Estimates for ideal, clean interfaces

CuAl2(110) (I4/mcm)/Ta4AlC3(0001) (P63/mmc) junction by estimated r²SCAN+rVV10 => work of separation 3.9 J/m²
AgMg(110)/baddeleyite-structured ZrO2(001) by estimated r²SCAN+rVV10 (remark: this method failed a lab check: a work of adhesion's change between two substrates) => work of separation 1.2 J/m²
TiSe2(0001) (P-3m1)/FeAs2(101) (Pnnm) junction by estimated r²SCAN+rVV10 (remark: this method failed a lab check: work of separation) => work of separation 0.8 J/m²
VRh3(100) (Pm-3m)/ScGe(111) (Cmcm) junction by estimated r²SCAN+rVV10 => work of separation 3.9 J/m²